Estimates, from a fitted model

Columns: ML-estimated highest zone-center phonon frequency [cm⁻¹]; ML-estimated room-temperature thermal conductivity [W/(m K)]; ML-estimated coefficient of thermal expansion [10⁻⁶/K]; ML-estimated volume per atom V₀ [Å³]; ML-estimated compression modulus [GPa]
WAl4Ca4SrO14 945, 2.10, 7.1, 15.0, 90
Bi7Nb3O18 (P1, No. 1) 870, 1.15, 8.2, 14.4, 72
SiPt3O8 856, 22.2, 5.2, 10.3, 257
SnClN 664, 8.1, 13.8, 19.1, 40.2
CeK2Cl6 287, 1.22, 27.7, 30, 14.9
NiSiO3 1001, 7.1, 10.0, 10.1, 141
B2O6Sr2Zn 1285, 2.14, 13.2, 11.7, 89
NdNa3Sb2 189, 1.59, 22.9, 28, 33.5